{"formula": "Sb3CuSnS7", "sg": "P63", "xc": "ML-r2SCAN meta-GGA", "electron polaron binding [meV]": 26}
{"formula": "NiSnO3", "sg": "Imma", "xc": "ML-r2SCAN meta-GGA", "electron polaron binding [meV]": 70}
{"formula": "pyrite-type RuSe2", "xc": "ML-r2SCAN meta-GGA", "electron polaron binding [meV]": 6}
{"formula": "InPO4", "sg": "Imma", "xc": "ML-r2SCAN meta-GGA", "electron polaron binding [meV]": 136}
{"formula": "CsLuSe2", "sg": "R-3m", "xc": "ML-r2SCAN+rVV10 and r2SCAN", "electron polaron binding [meV]": 43}
{"formula": "Sr3(BO3)2", "sg": "R-3c", "xc": "ML-r2SCAN meta-GGA", "electron polaron binding [meV]": 148}
{"formula": "ordered CaHf0.6Ti0.4Mo0.4W0.6O6", "sg": "P-31c", "xc": "ML-r2SCAN meta-GGA", "electron polaron binding [meV]": 373}
{"formula": "AgIn5S8", "sg": "P-42m", "xc": "ML-r2SCAN meta-GGA", "electron polaron binding [meV]": 21}
{"formula": "Ba5Bi2O2", "sg": "C2", "xc": "ML-r2SCAN+rVV10 and r2SCAN", "electron polaron binding [meV]": 27}
{"formula": "Ag2MgCl4", "sg": "Pbam", "xc": "ML-r2SCAN meta-GGA", "electron polaron binding [meV]": 61}
{"formula": "ordered Ba0.875Sr0.125SnO3", "sg": "C2/m", "xc": "ML-r2SCAN meta-GGA", "electron polaron binding [meV]": 88}
{"formula": "TaBi2MoPO10", "sg": "P21", "xc": "ML-r2SCAN+rVV10 and r2SCAN", "electron polaron binding [meV]": 222}